Machine-learning estimates, not calculations

{"formula": "Pm-3m LaPd3(110) on Im-3m Nb(100)", "xc": "ML-estimated r2SCAN+rVV10", "work of separation [J/m²]": 4.13}
{"formula": "I-43m Pd16S7(110) on P63/mmc LiO(11-20)", "xc": "ML-estimated r2SCAN+rVV10", "remark": "this method failed a lab check: work of separation", "work of separation [J/m²]": 1.34}
{"formula": "hexagonal Zr (0001) on a hexagonal Y5Ge3 (0001) substrate", "xc": "ML-estimated r2SCAN+rVV10", "work of separation [J/m²]": 2.81}
{"formula": "hexagonal RhTe (10-11) on a cubic NdCd (100) substrate", "xc": "ML-estimated r2SCAN+rVV10", "work of separation [J/m²]": 3.4}
{"formula": "Pt (111) deposited on TaN (10−10) (tungsten carbide type)", "xc": "ML-estimated r2SCAN+rVV10", "remark": "this method has passed no lab check, and failed one on pairs that react", "work of separation [J/m²]": 2.3}
{"formula": "F-43m AlAs(100) on I-42d ZnSnP2(100)", "xc": "ML-estimated r2SCAN+rVV10", "work of separation [J/m²]": 1.71}
{"formula": "orthorhombic Bi2TeO6 (010) on a tetragonal CaMoO4 (001) substrate", "xc": "ML-estimated r2SCAN+rVV10", "work of separation [J/m²]": 1.13}
{"formula": "tetragonal BaTiO3 (100) on a rhombohedral TlBiTe2 (01-12) substrate", "xc": "ML-estimated r2SCAN+rVV10", "work of separation [J/m²]": 0.39}
{"formula": "tetragonal AgGaS2 (110) on an orthorhombic BaCu4S3 (010) substrate", "xc": "ML-estimated r2SCAN+rVV10", "work of separation [J/m²]": 0.5}
{"formula": "cubic Cr (110) on an orthorhombic SnS (100) substrate", "xc": "ML-estimated r2SCAN+rVV10", "remark": "this method failed a lab check: work of separation", "work of separation [J/m²]": 2.12}
{"formula": "hexagonal Ti2AlC (0001) on a monoclinic BiS2 (110) substrate", "xc": "ML-estimated r2SCAN+rVV10", "remark": "this method failed a lab check: work of separation", "work of separation [J/m²]": 4.09}
{"formula": "Pm-3m LuMg(100) on P-3m1 Ag2BaS2(0001)", "xc": "ML-estimated r2SCAN+rVV10", "remark": "this method failed a lab check: work of separation", "work of separation [J/m²]": 2.82}
{"formula": "I41md TaP(101) on Pm-3m Sc3InN(100)", "xc": "ML-estimated r2SCAN+rVV10", "work of separation [J/m²]": 3.15}
{"formula": "hexagonal PdTe (10-10) on a monoclinic NiWO4 (120) substrate", "xc": "ML-estimated r2SCAN+rVV10", "remark": "this method failed a lab check: work of separation", "work of separation [J/m²]": 0.49}
{"formula": "hexagonal Ti5Si3 (10-10) on a rhombohedral ZrCl2 (0001) substrate", "xc": "ML-estimated r2SCAN+rVV10", "remark": "this method failed a lab check: work of separation", "work of separation [J/m²]": 0.62}
{"formula": "Pmc21 AlInN2(110) [wurtzite (10-10)] on P63/mmc WS2(0001)", "xc": "ML-estimated r2SCAN+rVV10", "work of separation [J/m²]": 0.66}
{"formula": "cubic UO3 (100) on a cubic BaZrO3 (100) substrate", "xc": "ML-estimated r2SCAN+rVV10", "work of separation [J/m²]": 1.63}
{"formula": "monoclinic MoO2 (10-1) on a cubic NdB6 (111) substrate", "xc": "ML-estimated r2SCAN+rVV10", "work of separation [J/m²]": 1.77}
{"formula": "hexagonal ZrNi3 (10-11) on a cubic Mg2Sn (110) substrate", "xc": "ML-estimated r2SCAN+rVV10", "remark": "this method failed a lab check: work of separation", "work of separation [J/m²]": 2.82}
{"formula": "cubic CaTe (100) on a tetragonal Cu2HgSiTe4 (001) substrate", "xc": "ML-estimated r2SCAN+rVV10", "work of separation [J/m²]": 0.64}
{"formula": "Fm-3m ZrC(100) on Pm-3m LiTl(100)", "xc": "ML-estimated r2SCAN+rVV10", "work of separation [J/m²]": 1.94}
{"formula": "cubic TmMg (110) on a cubic Fe (100) substrate", "xc": "ML-estimated r2SCAN+rVV10", "work of separation [J/m²]": 3.12}
{"formula": "rhombohedral Ti5Al2C3 (0001) on a tetragonal CaWO4 (001) substrate", "xc": "ML-estimated r2SCAN+rVV10", "remark": "this method failed a lab check: work of separation", "work of separation [J/m²]": 2.52}
{"formula": "R-3c LaAlO3(10-14) on Imma BaPbO3(100)", "xc": "ML-estimated r2SCAN+rVV10", "work of separation [J/m²]": 1.75}
{"formula": "cubic Mo (110) on a hexagonal ThIr5 (0001) substrate", "xc": "ML-estimated r2SCAN+rVV10", "work of separation [J/m²]": 5.82}
{"formula": "cubic Cu3TaSe4 (100) on a tetragonal MgGeP2 (001) substrate", "xc": "ML-estimated r2SCAN+rVV10", "work of separation [J/m²]": 0.78}
{"formula": "cubic NbC (100) on a cubic RuSi (100) substrate", "xc": "ML-estimated r2SCAN+rVV10", "remark": "this method failed a lab check: work of separation", "work of separation [J/m²]": 2.43}
{"formula": "Pd (111) deposited on ζ-Fe2N-type V2C (110)", "xc": "ML-estimated r2SCAN+rVV10", "remark": "this method has passed no lab check, and failed one on pairs that react", "work of separation [J/m²]": 4.48}
{"formula": "Zr(0001) on PtSi(210) (MnP structure)", "xc": "ML-estimated r2SCAN+rVV10", "remark": "this method has passed no lab check, and failed one on pairs that react", "work of separation [J/m²]": 3.73}
{"formula": "Ca (001) deposited on anti-CdI2-type Nb2C (0001)", "xc": "ML-estimated r2SCAN+rVV10", "remark": "this method has passed no lab check, and failed one on pairs that react", "work of separation [J/m²]": 2.23}
{"formula": "Zn (0001) deposited on rutile-type IrO2 (100)", "xc": "ML-estimated r2SCAN+rVV10", "remark": "this method has passed no lab check, and failed one on pairs that react", "work of separation [J/m²]": 2.51}
{"formula": "In(101) on CoO-ended PtCoO2(01−11) (delafossite structure)", "xc": "ML-estimated r2SCAN+rVV10", "remark": "this method has passed no lab check, and failed one on pairs that react", "work of separation [J/m²]": 2.05}